# Predictions of a model fitted to DFT for possibly hypothetical materials (not first-principles results)

Q: What does ML-r2SCAN meta-GGA give for rhombohedral Zr₉Ta₂Al₃C₇ in R32?
A: The imaginary part of the dielectric constant due to interband transitions at 3 eV is 14.0.

Task: estimate the ML-r2SCAN meta-GGA result for tetragonal Co₃IrPt₂ in P4/mmm.
Answer: imaginary part of the dielectric constant due to interband transitions at 3 eV 16.2

Q: What does ML-r2SCAN meta-GGA give for cubic Ca₃Pt₇B₂ in F4̄3m?
A: The imaginary part of the dielectric constant due to interband transitions at 3 eV is 10.1.

Q: What does ML-r2SCAN meta-GGA give for BaAuGe in P63/mmc?
A: The imaginary part of the dielectric constant due to interband transitions at 3 eV is 4.22.

Task: estimate the ML-r2SCAN meta-GGA result for Ca3AlC in Pm-3m.
Answer: imaginary part of the dielectric constant due to interband transitions at 3 eV 7.55

Q: What does ML-r2SCAN meta-GGA give for orthorhombic BrSr₂Mg₂ in Cmcm?
A: The imaginary part of the dielectric constant due to interband transitions at 3 eV is 4.17.

Task: estimate the ML-r2SCAN meta-GGA result for tetragonal CaScMgAg in P4mm.
Answer: imaginary part of the dielectric constant due to interband transitions at 3 eV 6.42

Q: What does ML-r2SCAN meta-GGA give for trigonal Hf₂Zr₃MoN₆F in P3̄1m?
A: The imaginary part of the dielectric constant due to interband transitions at 3 eV is 6.63.

Task: estimate the ML-r2SCAN meta-GGA result for hexagonal SrMn₃Ge₂ in P6₃/mmc.
Answer: imaginary part of the dielectric constant due to interband transitions at 3 eV 9.4

Q: What does ML-r2SCAN meta-GGA give for Nb4Al5Ga5SnRu in R-3m?
A: The imaginary part of the dielectric constant due to interband transitions at 3 eV is 19.9.

Q: What does ML-r2SCAN meta-GGA give for tetragonal Rh₂Ru₅GaC₂ in P4/mbm?
A: The imaginary part of the dielectric constant due to interband transitions at 3 eV is 19.3.

Q: What does ML-r2SCAN meta-GGA give for tetragonal RhCuZn₂ in P4/mmm?
A: The imaginary part of the dielectric constant due to interband transitions at 3 eV is 10.6.